None of the values below was calculated or measured; each is a machine-learned estimate of what the named method would yield. Some random noise has been added.

Density functional theory with estimated r2SCAN puts the segregation energy per atom (most stable interface position minus a position inside the semiconductor) for the Ni3Ge/Si(001) interface with a single S atom replacing Si (remark: an idealized interface) at -2.09 eV.
Method: estimated r2SCAN; property: interface segregation energy (lowest-energy interface site minus semiconductor bulk site); structure: the W_i defect at the interface that Si(110) forms with Cr3Si (remark: an idealized interface); value: about -2.7 eV.
With the estimated HSE06 functional, the pair dissociation energy (energy needed to split the neutral pair into isolated neutral defects) for Zr at an interstitial site taken up by a vacancy left by a missing Si atom in SiGe works out to 2.8 eV.
The short answer is that the estimated r2SCAN interface segregation energy (referenced to the dopant inside the semiconductor, negative if the best interface site attracts it) for the Cu_i defect at the interface of Ge(001) with an overlayer of YPb3 (remark: an idealized interface) is -1.7 eV.
Estimated r2SCAN dopant segregation energy (best interface site relative to the semiconductor interior, negative if the interface is preferred) for a single Mg atom replacing Si at the SiGe(001) face beneath a layer of amorphous SrO (remark: an idealized interface; a learned potential made the glass): about -0.69 eV.
Within estimated HSE06, the pair binding energy (energy of the isolated neutral defects minus that of the neutral pair) for a pair of adjacent defects in GeO2 (P3121) comprising one Ti atom in place of a host Ge atom and P substituting for O comes to -0.8 eV.
Estimated HSE06 puts the association energy (energy released on pairing, with all species neutral) for interstitial Zr immediately neighbouring Cl at a site normally held by As in AlAs at 0.93 eV.
Based on estimated r2SCAN, the bulk-to-interface transfer energy (dopant energy at the best interface site minus that in the semiconductor) for Sc at an interstitial site at the Ge(111) face beneath a layer of C49-TiSi2 (remark: an idealized interface) is estimated at about -1.3 eV.
We consider Zn at an interstitial site attached to a dopant-vacancy complex of composition As3V in silicon, for which the estimated HSE06 neutral-interstitial binding energy is 4.4 eV.
[estimated r2SCAN+rVV10] The work of separation (relaxed, with the impurity staying on whichever surface gives the lower energy) for a layer of Mo(110) on a substrate of rock salt-type ZrN(110) with H at a coverage of 0.67 ML sandwiched between them (remark: this method has passed no lab check, and failed one on pairs that react) is about 3.1 J/m².
As for the HfGe/Si(111) interface with Bi occupying one Si site (remark: an idealized interface), the segregation energy per dopant atom with estimated r2SCAN comes out at about -0.8 eV.
In estimated r2SCAN+rVV10, the relaxed work of separation associated with the TiN(001)/fluorite-type NiSi2(110) interface with S at an areal density of 11.0 nm^-2 (remark: this method has passed no lab check, and failed one on pairs that react) is 1.5 J/m2.
Evaluating the segregation energy (negative when the best interface site is more stable than a site inside the semiconductor) for In occupying one Si site at the interface of Sr on SiGe(001) (remark: an idealized interface) with estimated r2SCAN gives -1.1 eV.
The estimated r2SCAN data give the dopant segregation energy (best interface site relative to the semiconductor interior, negative if the interface is preferred) for Ga occupying one Si site at an interface site in the YRh5 (relaxed from COD 1523668)/Si(110) stack (remark: an idealized interface) as about -0.8 eV.
The predicted segregation energy (energy change on moving the dopant from inside the semiconductor to its most stable interface site) for interstitial Mo located at the Ge(001)/Lu5Si3 (relaxed from COD 7222809) boundary (remark: an idealized interface), using estimated r2SCAN, is -3.5 eV.
The estimated HSE06 value of the pair stabilization energy (energy saved by combining two neutral defects into a neutral complex) for one S atom in place of a host As atom adjacent to a single As vacancy in zinc-blende BAs is 0.8 eV.
In this work, the separation energy per unit area (after relaxation, impurity kept on the side that minimizes the energy) for Mo(110) deposited over a sheet density of 1.1e15 C atoms per cm² on orthorhombic perovskite-type LaScO3(001) (remark: this method failed a lab check: a work of adhesion's change between two substrates) at the estimated r2SCAN+rVV10 level is 1.0 J/m².
